Surrogate-model predictions

Hf₃AlN(001) [Cmcm] on a SiC(110) [F-43m] substrate; ML-estimated r2SCAN+rVV10 (remark: this method failed a lab check: work of separation); separation work 3.5 J m-2
MoO₃(100) [Pnma] on a Si₃N₄(10-10) [P31c] substrate; ML-estimated r2SCAN+rVV10; separation work 1.64 J m-2
NbIr(110) [P4/mmm] on an Yb(111) [Fm-3m] substrate; ML-estimated r2SCAN+rVV10; separation work 2.84 J m-2
P63/mmc NiAs(10-10) on Aem2 Bi2TeO5(100); ML-estimated r2SCAN+rVV10 (remark: this method failed a lab check: work of separation); separation work 0.35 J m-2
Fm-3m HgF2(110) on Amm2 BaTiO3(010); ML-estimated r2SCAN+rVV10; separation work 2.21 J m-2
Fm-3m Au(100) on I4/mmm La2BiO2(101); ML-estimated r2SCAN+rVV10; separation work 1.53 J m-2
RuB₂(100) [Pmmn] on a Gd₂BiO₂(001) [I4/mmm] substrate; ML-estimated r2SCAN+rVV10; separation work 2.91 J m-2
ScAs(100) [Fm-3m] on a NiS(11-20) [R3m] substrate; ML-estimated r2SCAN+rVV10; separation work 1.04 J m-2
NdMg₂(110) [Fd-3m] on a CsCuO(100) [Cmcm] substrate; ML-estimated r2SCAN+rVV10 (remark: this method failed a lab check: work of separation); separation work 1.03 J m-2
Ir₃Si₄(100) [Pnma] on a HfGe₂(010) [Cmcm] substrate; ML-estimated r2SCAN+rVV10; separation work 3.12 J m-2
Au(111) [Fm-3m] on a TiB(101) [Pnma] substrate; ML-estimated r2SCAN+rVV10; separation work 4.16 J m-2
NdSb(100) [Fm-3m] on a NbN(100) [Fm-3m] substrate; ML-estimated r2SCAN+rVV10; separation work 1.31 J m-2
Mg(0001) on TaSi2(0001) (C40 structure); ML-estimated r2SCAN+rVV10 (remark: this method has passed no lab check, and failed one on pairs that react); ideal work of separation (W_sep) 2.16 J m-2
Hf₂Si(101) [I4/mcm] on a BaBr₂(001) [Pnma] substrate; ML-estimated r2SCAN+rVV10 (remark: this method failed a lab check: work of separation); separation work 0.81 J m-2
R-3c LaAlO3(01-12) on Pnma MoO3(100); ML-estimated r2SCAN+rVV10; separation work 0.52 J m-2
TiAl₃(112) [I4/mmm] on an YPt₂(110) [Fd-3m] substrate; ML-estimated r2SCAN+rVV10; separation work 3.42 J m-2
BaPd(010) [Cmcm] on a ZrSiS(001) [P4/nmm] substrate; ML-estimated r2SCAN+rVV10; separation work 0.96 J m-2
Ta₅N₆(0001) [P6₃/mcm] on a ThRh₃(111) [Pm-3m] substrate; ML-estimated r2SCAN+rVV10; separation work 3.24 J m-2
P63/mmc Os(10-10) on Pm-3m ThRh3(100); ML-estimated r2SCAN+rVV10; separation work 5.16 J m-2
SrF₂(110) (fluorite type) covered by La(001); ML-estimated r2SCAN+rVV10 (remark: this method failed a lab check: a work of adhesion's change between two substrates); ideal work of separation (W_sep) 0.72 J m-2
TiAl(001) [P4/mmm] on an IrO₂(101) [P4₂/mnm] substrate; ML-estimated r2SCAN+rVV10; separation work 7.08 J m-2
I41md TaP(001) on Cmcm ScGe2(021); ML-estimated r2SCAN+rVV10; separation work 3.97 J m-2
Fm-3m VH2(111) on P-4m2 CdZnTe2(100) [zincblende (110)]; ML-estimated r2SCAN+rVV10 (remark: this method failed a lab check: work of separation); separation work 0.58 J m-2
LaVO₄(001) [P2₁/c] on an YOF(0001) [R-3m] substrate; ML-estimated r2SCAN+rVV10; separation work 0.84 J m-2
InSb(110) [F-43m] on a NiF₂(110) [P4₂/mnm] substrate; ML-estimated r2SCAN+rVV10; separation work 0.67 J m-2
YNbO₄(010) [C2/c] on a BiInO₃(110) [Pna2₁] substrate; ML-estimated r2SCAN+rVV10; separation work 0.62 J m-2
Mn₂Au(103) [I4/mmm] on a RbLuSe₂(0001) [R-3m] substrate; ML-estimated r2SCAN+rVV10 (remark: this method failed a lab check: work of separation); separation work 0.28 J m-2
AgScSe₂(10-12) [P-3m1] on a SnSe(100) [Pnma] substrate; ML-estimated r2SCAN+rVV10; separation work 0.34 J m-2
Hf₅Ge₃(10-11) [P6₃/mcm] on a GeSe(100) [Pnma] substrate; ML-estimated r2SCAN+rVV10 (remark: this method failed a lab check: work of separation); separation work 2.16 J m-2
PdP₂O₆(210) [Pmna] on an In₄Se₃(100) [Pnnm] substrate; ML-estimated r2SCAN+rVV10; separation work 1.4 J m-2
Ta₂C(0001) [P-3m1] on an Al(100) [Fm-3m] substrate; ML-estimated r2SCAN+rVV10; separation work 4.29 J m-2
Pnma YF3(010) on Fm-3m SrSe(100); ML-estimated r2SCAN+rVV10; separation work 0.5 J m-2